Values estimated by a neural network for materials that may not exist:

With ML-r2SCAN+D3, we obtain for a-Se60Si24Ge16 (remark: a learned potential made the glass) an estimated gap without tail states of 2.01 eV.
Calculations on a-Te77Ge15Sb8 with ML-r2SCAN+D3 (remark: a learned potential made the glass) yield an estimated gap without tail states of 0.91 eV.